## silicon(100)–Rh₂Ge interface, with Be segregated at the interface
ML-r2SCAN meta-GGA results
interfacial energy per unit area (γ_int): -0.40 J m⁻²

## aluminum nitride (0001)–platinum dibismuthide interface
ML-r2SCAN meta-GGA results
interfacial energy per unit area (γ_int): 2.20 J m⁻²